Formula, Space group, System, Theory, Remark, Result
Mg(0001)/1L-GaS, -, -, ML-r²SCAN+rVV10, -, work per unit area to rigidly separate the interface 0.21 J/m²
a-HfO2/Lu3Ni interface, -, -, ML-DFT (r2SCAN), a learned potential made the glass, unrelaxed Wad 3.96 J/m²
Y7CoSe5(1 0 0), Cmc2_1, -, ML-DFT (r2SCAN), -, electron work function 3.08 eV
a-B41Co43Fe16, -, -, ML-DFT (r2SCAN), a learned potential made the glass, mass per unit volume 7.46 g/cm³
a-As53Sb15Se25Si7, -, -, ML-hybrid DFT (HSE06), a learned potential made the glass, estimated energy gap excluding band tails 1.68 eV
Te2Se3S3O2, Cm, -, ML-r²SCAN+U+rVV10, without LO-TO splitting, ω_max(Γ) 774 cm-1
Ir(111) on Si-ended RuSi(111) (caesium chloride structure), -, -, ML-r²SCAN+rVV10, this method failed a lab check, interfacial cleavage energy 3.91 J/m²
MgAs2F12(0 0 1), P-1, from the bulk band edges, ML-r²SCAN+rVV10, -, valence band maximum below the vacuum level 11.28 eV